Nb11Te2Pd9Se2 [No. 1] by ML-DFT-r2SCAN → plasma frequency 2.1 eV
Hf2Zr2S [No. 123] by ML-DFT-r2SCAN → plasma frequency 4.1 eV
ZrVP [No. 62] by ML-DFT-r2SCAN → plasma frequency 2.8 eV
Ca2Cu4GeP3 [No. 115] by ML-DFT-r2SCAN → plasma frequency 4.1 eV
Ba2CoRhN [No. 107] by ML-DFT-r2SCAN → plasma frequency 2.5 eV
K3NaMg2Pb2 [No. 6] by ML-DFT-r2SCAN → plasma frequency 0.9 eV
MgPt3Li9 [C2/m] by ML-DFT-r2SCAN → plasma frequency 4.3 eV
Co5ZnGa6 [No. 71] by ML-DFT-r2SCAN → plasma frequency 3.6 eV
Fe2CuNi3S8 [No. 12] by ML-DFT-r2SCAN → plasma frequency 2.0 eV
AlPdGa [No. 12] by ML-DFT-r2SCAN → plasma frequency 5.8 eV
Hf4Zr3Ti [Pmm2] by ML-DFT-r2SCAN → plasma frequency 3.2 eV
La2Rh2In [No. 127] by ML-DFT-r2SCAN → plasma frequency 3.2 eV
Ni2CrTe3 [No. 11] by ML-r2SCAN+rVV10 → plasma frequency 2.3 eV
Y2CuMn4Ga3 [No. 115] by ML-DFT-r2SCAN → plasma frequency 2.1 eV
Ba7Tl2In2Pd2 [Pmm2] by ML-DFT-r2SCAN → plasma frequency 1.8 eV
Ti2MoAl3 [Cmmm] by ML-r2SCAN, from the Fermi surface → directionally averaged Drude plasma energy 4.1 eV
Al4RhPd [No. 216] by ML-DFT-r2SCAN → plasma frequency 3.7 eV
Sc3AlBi2Mo2W4 [P3m1] by ML-DFT-r2SCAN → plasma frequency 2.4 eV
Th2ScRh7As3 [No. 119] by ML-DFT-r2SCAN → plasma frequency 2.8 eV
Sc6Mg5Ga [No. 216] by ML-DFT-r2SCAN → plasma frequency 2.4 eV
Ni2Rh6Cu [No. 12] by ML-DFT-r2SCAN → plasma frequency 4.0 eV
LaYSi [No. 139] by ML-DFT-r2SCAN → plasma frequency 2.2 eV
RhPt2Te6 [No. 12] by ML-r2SCAN+rVV10 → plasma frequency 3.0 eV
Ir3Pt2P2 [No. 59] by ML-r2SCAN+rVV10 → plasma frequency 4.1 eV
Ba7In2SbN2 [Cmmm] by ML-r2SCAN+rVV10 → plasma frequency 1.5 eV
Ti7AlGaB12 [R3m] by ML-DFT-r2SCAN → plasma energy ħω_p (r2SCAN) 3.0 eV
Sc2Ni3Al [P63/mmc] by ML-DFT-r2SCAN → plasma frequency 3.5 eV
Y2Be15Ti2 [No. 166] by ML-DFT-r2SCAN → plasma frequency 2.9 eV
Y6CoPdIn2 [P-1] by ML-DFT-r2SCAN → plasma frequency 1.9 eV
Mg7Pt [No. 225] by ML-DFT-r2SCAN → plasma frequency 6.3 eV
HfZrCo2 [P4/mmm] by ML-DFT-r2SCAN → plasma frequency 4.6 eV
Ni4PdPt [No. 216] by ML-DFT-r2SCAN → plasma frequency 5.4 eV